Machine-learning estimates, not calculations

compound	symmetry	system	theory	remark	result
monoclinic HfO2	-	Li_i-O_i pair	ML-estimated HSE06	-	pair binding energy (Li_i(+1) + O_i(+1) → Li_i–O_i(+2)) -0.06 eV
beta-Ga2O3	C2/m	C_Ga-C_Ga complex	ML-predicted HSE06	shallow levels aren't counted	ε(0/-1) − E_V 3.84 eV
4H-SiC	-	one F atom in place of a host Si atom as a nearest neighbour of Co occupying one C site	estimated HSE06	shallow levels aren't counted	+1/0 charge-state transition energy above the VBM 1.27 eV
zinc-blende GaAs	-	W_i^+3	ML-estimated HSE06	-	rate-limiting migration barrier 1.82 eV
zinc-blende ZnSe	-	La substituting for Zn paired with the Zn monovacancy at nearest-neighbour distance	ML-HSE06	-	binding energy, neutral complex from neutral partners 2.59 eV
baddeleyite (ZrO2)	-	Re on Zr's site next to interstitial H	surrogate HSE06	shallow levels aren't counted	-1/-2 ionization level above the VBM 4.85 eV
zinc-blende SiGe	-	Al in place of one Ge atom paired with a Ga_Si substitution, an ordered alloy	ML-HSE06	shallow levels aren't counted	location of ε(-1/-2) above the valence band edge 0.4 eV
zinc-blende InP	-	nearest-neighbor pair of Mg substituting for In and As at an In site	ML-predicted HSE06	-	binding energy of the +1 complex 0.6 eV
zinc-blende ZnS	-	F occupying one S site in the first coordination shell of substitutional F on the S site	ML-predicted HSE06	shallow levels aren't counted	(0/-2) level measured from the valence band maximum 3.23 eV
cubic In2O3	-	V_In vacancy next to a Na interstitial	estimated HSE06	-	binding energy of the -2 complex 2.45 eV
InGaZnO4	P2/m	substitutional Nb on the Zn site next to a single Ca atom replacing Ga, an ordered alloy	surrogate HSE06	shallow levels aren't counted	+2/+1 charge-state transition energy above the VBM 2.48 eV
bulk hexagonal BN	-	C on N's site next to W on B's site	estimated HSE06	-	binding energy for C_N(-1) + W_B(0) → C_N–W_B(-1) 0.93 eV
wurtzite AlN	-	Mo on Al's site next to Zr on Al's site	ML-estimated HSE06	shallow levels aren't counted	+4/+3 thermodynamic level (from VBM) 0.35 eV
α-Al2O3	-	C at a site normally held by Al and the Sn_Al substitutional defect on neighbouring sites	estimated HSE06	-	binding energy evaluated at the conduction band's bottom 1.89 eV
wurtzite GaN	P63mc	nearest-neighbour configuration of Sn on the Ga sublattice and one Y atom in place of a host Ga atom	ML-predicted HSE06	-	binding energy of the neutral pair -0.03 eV
bulk 2H-WSe2	-	1NN complex of one Ca atom in place of a host W atom with Br occupying one Se site	ML-estimated HSE06	-	charge-neutral pair binding energy 2.11 eV
TiO2	P42/mnm	+3 state of diffusing Mn interstitials, rutile	ML-r2SCAN	-	kinetic barrier to long-range diffusion 0.86 eV
rock-salt MgO	-	Y substituting for Mg next to an extra, interstitial Cl atom	surrogate HSE06	shallow levels aren't counted	(+2/+1) level measured from the valence band maximum 2.63 eV
YOF	R-3m	Cr_i in the +1 charge state, rhombohedral	ML-r2SCAN	-	rate-limiting migration barrier 2.18 eV
alpha-quartz SiO2	-	Ag on Si's site next to B on Si's site	ML-estimated HSE06	shallow levels aren't counted	+1/0 level below the conduction band minimum 7.31 eV
wurtzite ZnO	-	complex of a B atom occupying a Zn site and N at an O site	estimated HSE06	shallow levels aren't counted	transition level below conduction band (+4/+3) 2.12 eV
LiTaO3	R3c	N interstitial in charge state -1, rhombohedral	ML-predicted r2SCAN	-	activation energy for migration 0.97 eV
zinc-blende BAs	-	interstitial Mo atom carrying total charge +4	ML-r2SCAN	-	migration enthalpy 2.74 eV
ZrSiO4	I41/amd	C_O-V_O pair carrying total charge 0, zircon-type	estimated r2SCAN	-	hopping barrier for long-range diffusion 2.25 eV
hexagonal La2O3	P-3m1	complex of C at a site normally held by La and Si at a site normally held by O at nearest-neighbour separation	ML-HSE06	-	energy released by the reaction C_La(+1) + Si_O(+2) → C_La–Si_O(+3) 3.23 eV
C	Fd-3m	interstitial C next to interstitial N	estimated HSE06	-	reaction energy gain for C_i(0) + N_i(0) → C_i–N_i(0) 4.86 eV
HfZrO4	Pc	La_Hf-V_Zr pair, an ordered alloy	ML-HSE06	-	defect-pair binding energy for La_Hf(-1) + v_Zr(0) → La_Hf–v_Zr(-1) 1 eV
bixbyite Y2O3	-	Hf on interstitial sites carrying total charge +4	ML-predicted r2SCAN	-	activation energy for migration 2 eV
diamond-cubic Ge	Fd-3m	As_Ge substitutional defect and Te substituting for Ge on neighbouring sites	surrogate HSE06	shallow levels aren't counted	energy of the +2/+1 transition above the valence band top 0.21 eV
2H-MoS2	P63/mmc	interstitial sodium beside gallium replacing a sulfur atom	surrogate HSE06	shallow levels aren't counted	+1/0 ionization level above the VBM 0.35 eV
Si	-	defect pair of a substitutional phosphorus atom and a vanadium interstitial defect	ML-HSE06	-	binding energy (positive if they attract) (P_Si(+1) + vanadium_i(0) → P_Si–vanadium_i(+1)) 0.19 eV
alpha-quartz GeO2	-	first-neighbour pair formed by a vacancy on the Ge sublattice and Zn on the Ge sublattice	surrogate HSE06	-	charge-conserving binding energy for Zn_Ge(-2) + v_Ge(-2) → Zn_Ge–v_Ge(-4) -1.31 eV